Machine-learning estimates, not calculations

According to estimated HSE06, the Cl-on-O substitution and one W atom in place of a host Si atom on neighbouring sites in zircon-type HfSiO4 has a complex binding energy for total charge -3 of 1.43 eV.
At the ML-HSE06 level, the 1NN complex of Li on the Ga sublattice with substitutional Al on the Ga site in CuAu-I ordered InGaAs2 (space group P-4m2) (an ordered alloy) shows a binding energy (positive if they attract) (Al_Ga(0) + Li_Ga(-2) → Al_Ga–Li_Ga(-2)) of -0.05 eV.
At the ML-predicted HSE06 level, rhenium at a gallium site beside substitutional phosphorus on the nitrogen sublattice in α-GaN shows a fixed-charge binding energy (q = +2) of 0.41 eV.
According to ML-predicted HSE06, Mo in place of one In atom next to P on the In site in bixbyite In2O3 (space group Ia-3) has a binding energy at E_F = the conduction band's bottom of 0.44 eV.
According to surrogate HSE06, an empty Hf lattice site directly beside one Al atom in place of a host Hf atom in baddeleyite-type HfO2 has a binding energy of the -3 complex of 0.76 eV.
At the ML-HSE06 level, the 1NN complex of Ti substituting for Sn with substitutional W on the Sn site in rutile SnO2 shows a binding energy (positive if they attract) (Fermi level at the conduction band's bottom) of 0.12 eV.
According to estimated HSE06, a single F atom replacing O in the first coordination shell of the Mn_i defect in β-Ga2O3 (space group C2/m) has a binding energy in the neutral charge state of 0.08 eV.
At the estimated HSE06 level, one Y atom in place of a host Ti atom and In occupying one Sr site side by side in antiferrodistortive SrTiO3 shows a binding energy of the pair in charge state 0 of 0.09 eV.
At the estimated HSE06 level, the Sr_Cd substitutional defect immediately neighbouring substitutional B on the Cd site in zinc-blende CdTe shows a fixed-charge binding energy (q = +1) of 0.24 eV.
According to estimated HSE06, the Zr_Al substitutional defect in the first coordination shell of Re at a site normally held by Al in α-Al2O3 has a binding energy of the pair in charge state +4 of -1.19 eV.
According to surrogate HSE06, an arsenic atom occupying a gallium site next to beryllium replacing a gallium atom in ZB GaAs has a pair binding energy for a Fermi level at the conduction band's bottom of 0.07 eV.
According to ML-HSE06, Ga at a Si site next to Pd at a Si site in diamond cubic Si (space group Fd-3m) has a E_B (neutral) of 1.16 eV.
At the ML-estimated HSE06 level, the Zn_Ca-V_Ca complex in fluorite CaF2 shows a binding energy with the Fermi level at mid-gap of 0.28 eV.
At the ML-HSE06 level, interstitial Ni in the first coordination shell of interstitial K in wurtzite ZnO shows a binding energy (positive if they attract) (between neutral defects) of 0.08 eV.
At the ML-HSE06 level, C occupying one S site adjacent to Be at a site normally held by Mo in bulk 2H-MoS2 shows a pair binding energy (Be_Mo(0) + C_S(0) + h⁺ → Be_Mo–C_S(+1)) of 1.52 eV.
At the ML-estimated HSE06 level, the 1NN complex of an empty Zn lattice site with a single Ti atom replacing In in crystalline InGaZnO4, with Ga and Zn ordered in rows shows a binding energy, neutral complex from neutral partners of 2.33 eV.
According to ML-predicted HSE06, the first-neighbour pair formed by F at an interstitial site and Ti occupying one Hf site in Hf0.5Zr0.5O2 in hafnia's polar orthorhombic form, with Hf and Zr in alternate (001) planes has a binding energy (positive if they attract) (Ti_Hf(-1) + F_i(-1) → Ti_Hf–F_i(-2)) of 0.06 eV.
At the surrogate HSE06 level, a complex of Be replacing a Si atom and substitutional O on the C sublattice in zinc-blende SiC shows a binding energy of the 0 complex of 3.46 eV.
At the estimated HSE06 level, substitutional Ta on the Al sublattice paired with a K interstitial in 2H-AlN shows a complex binding energy, Ta_Al(-1) + K_i(+1) → Ta_Al–K_i(0) of 1.31 eV.
At the surrogate HSE06 level, the Cl_O-Mn_i complex in rutile GeO2 shows a binding energy for all-neutral constituents of 0.06 eV.
According to ML-predicted HSE06, a complex of a Be_Zn substitution and substitutional Ti on the Zn sublattice in zinc-blende ZnSe (space group F-43m) has a binding energy of the pair in charge state +1 of 0.1 eV.
According to ML-HSE06, Ba occupying one In site next to substitutional C on the P site in zinc-blende InP has a binding energy (positive if they attract) (Fermi level at the valence band's top) of 0.87 eV.
At the ML-estimated HSE06 level, an interstitial C atom and a single Sn atom replacing Ga on neighbouring sites in 3C-GaP shows a binding energy in the neutral charge state of 1.34 eV.
At the ML-predicted HSE06 level, a single Sc atom replacing La immediately neighbouring the V_La defect in hexagonal La2O3 shows a neutral complex dissociation energy of 0.48 eV.
According to ML-predicted HSE06, a single In atom replacing Si paired with one Cu atom in an interstitial position at nearest-neighbour distance in orthorhombic Si2N2O has a binding energy (positive if they attract) (In_Si(-1) + Cu_i(+1) → In_Si–Cu_i(0)) of 1.12 eV.
According to ML-HSE06, P on Ge's site next to Pt on Ge's site in germanium has a binding energy of the complex formed via P_Ge(+1) + Pt_Ge(-1) → P_Ge–Pt_Ge(0) of 0.6 eV.
According to ML-predicted HSE06, the Cu_i-F_i pair in alpha-quartz SiO2 has a binding energy (positive if they attract) (between neutral defects) of 5.87 eV.
According to surrogate HSE06, substitutional chlorine on the arsenic sublattice next to a selenium atom occupying an arsenic site in zinc-blende AlAs (space group F-43m) has a complex binding energy, Cl_As(+2) + Se_As(+1) → Cl_As–Se_As(+3) of -0.58 eV.
At the ML-estimated HSE06 level, the Ni_i-O_i pair in bulk 2H-WSe2 shows a neutral binding energy of 0.28 eV.
According to ML-predicted HSE06, the nearest-neighbour pair of Nb at a site normally held by B and one Ca atom in place of a host B atom in zinc-blende BAs has a binding energy (positive if they attract) (Ca_B(-1) + Nb_B(+1) → Ca_B–Nb_B(0)) of 0.62 eV.
According to ML-predicted HSE06, the P-on-Ti substitution and a single Ni atom replacing Ti side by side in anatase (TiO2) has a binding energy (positive if they attract) (between neutral defects) of 2.43 eV.
According to surrogate HSE06, one B atom in place of a host C atom in the first coordination shell of one Ni atom in place of a host C atom in diamond has a binding energy of the +1 complex of 2.51 eV.